A fitted model's guesses for possibly hypothetical materials (not simulated directly)

Crystal	Space group	Theory	Result
Hf3Mn4Pt	P4/mmm	ML-r²SCAN, quasi-harmonic to first order	r²SCAN orientation-averaged coefficient of linear thermal expansion at 300 K 11.0 ×10⁻⁶ K⁻¹
cubic ScTiW₂	Fm-3m	ML-r²SCAN, quasi-harmonic to first order	r²SCAN orientation-averaged coefficient of linear thermal expansion at 300 K 8.2 ×10⁻⁶ K⁻¹
monoclinic MnGeO	Cm	ML-r²SCAN+U	average linear thermal expansion coefficient at 300 K 16.1 ×10⁻⁶ K⁻¹
monoclinic ScCoN₂	C2/m	ML-r²SCAN, quasi-harmonic to first order	r²SCAN orientation-averaged coefficient of linear thermal expansion at 300 K 7.4 ×10⁻⁶ K⁻¹